Lu2NiAg [#123] by ML-DFT (r2SCAN) → heat of formation -0.4 eV per atom
Y6Ni3Sn4Ge8 [#12] by ML-DFT (r2SCAN) → heat of formation -0.7 eV per atom
Co2Te2RuS3O4 [#57] by ML-r2SCAN+rVV10 → heat of formation -0.8 eV per atom
BaSrPCl [#160] by ML-r2SCAN+rVV10 → heat of formation -2.0 eV per atom
Pd3Zr3InBi2 [#3] by ML-DFT (r2SCAN) → heat of formation -0.6 eV per atom
Mn5Ga2Ni [C2] by ML-DFT (r2SCAN) → heat of formation -0.2 eV per atom
SrTiRuO6 [#3] by ML-rev-vdW-DF2 → heat of formation -2.2 eV per atom
GeNbO4 [#33] by ML-DFT (r2SCAN) → heat of formation -2.3 eV per atom
Rb2NbPuBr6 [#123] by ML-r2SCAN+U → heat of formation -1.7 eV per atom
Sr2ZrRh4Sb3 [#115] by ML-DFT (r2SCAN) → heat of formation -0.9 eV per atom
Cs2AgAmCl6 [#225] by ML-r2SCAN+rVV10 → heat of formation -2.1 eV per atom
AlTaO4 [#8] by ML-DFT (r2SCAN) → heat of formation -3.1 eV per atom